Surrogate-model predictions

* Fm-3m VN(100) on Pm-3m HoTl(100): surrogate r²SCAN+rVV10 work of separation 2.56 J/m²
* Fe (110) on top of LaGaO3 (100): surrogate r²SCAN+rVV10 (remark: this method failed a lab check: a work of adhesion's change between two substrates) work of separation 1.83 J/m²